crystal & space group & case & theory & remark & result \\
\hline
tetragonal Pd3 Ti5 & I4/mcm & migration of the titanium vacancy, path: the easiest & ML-r2SCAN on a learned potential's paths & - & migration barrier 0.53 eV \\
MoTe$_2$ monolayer on a PtTe electrode & - & - & ML-r2SCAN+rVV10 with HSE06 band edges & this method failed a lab check & electron barrier 0.96 eV \\
LiMnSb & P4/nmm & (001) surface & ML-r2SCAN meta-GGA & - & ionization potential 3.52 eV \\
PbI$_2$ monolayer on an Os(0001) electrode & - & - & ML-r2SCAN+rVV10 with HSE06 band edges & this method failed a lab check & electron barrier 0.24 eV \\
Si-Al-Ca-O-N glass (cation ratio Si:Al:Ca = 68:19:13, N/(N+O) = 0.43) & - & - & ML-r2SCAN meta-GGA & a learned potential made the glass & static dielectric constant 8.0 \\
La–As–Te glass (10 at.% La, 8 at.% As and 82 at.% Te) & - & - & ML-r2SCAN meta-GGA & a learned potential made the glass & static dielectric constant 34.2 \\
CdZnSe2 & R3m & - & ML-r2SCAN+rVV10 & without LO-TO splitting & highest zone-center phonon 216 cm-1 \\
tetragonal Al1 O4 P1 & P4$_2$/mmc & cobalt substitutional on aluminum & an ML model of the study of a defect (r2SCAN, against HSE06's band edges) & further charges may be stable & defect's formation energy in mid-gap, under the growth that favours it 0.61 eV \\
CaAg2Mg2Br8 & Pnn2 & - & ML-r2SCAN+rVV10 & - & bulk modulus 29.8 GPa \\
Pb(001)–La$_2$SiO$_5$(−101) interface & - & - & ML-r2SCAN+rVV10 with HSE06 band edges & - & electron barrier 2.84 eV \\
triclinic Ag3 La1 Mn2 O12 W2 & P1 & at 300 K & ML-r2SCAN+U & - & isotopically pure lattice thermal conductivity 1.78 W/(m K) \\
CuAu(101) contact on Sr$_2$B$_2$O$_5$(001) & - & - & ML-r2SCAN+rVV10 with HSE06 band edges & this method failed a lab check & electron barrier 2.81 eV \\
orthorhombic Al1 Au2 La1 Pd1 & Imm2 & - & ML-r2SCAN meta-GGA & - & predicted band gap 0.00 eV \\
rhombohedral O13 Ti8 & R-3 & - & ML-HSE06, on the structure from r2SCANh & - & electronic permittivity in HSE06 8.5 \\
Hf$_{0.7}$P$_{0.3}$O$_{1.85}$/GaN & - & - & ML-r2SCAN with hybrid band edges & a learned potential made the glass; this method failed a lab check & electron barrier 2.69 eV \\
cubic Au3 In1 Mg12 N4 & Im-3m & neutral vacant nitrogen site, N-rich & ML-r2SCAN meta-GGA & - & formation energy 2.43 eV \\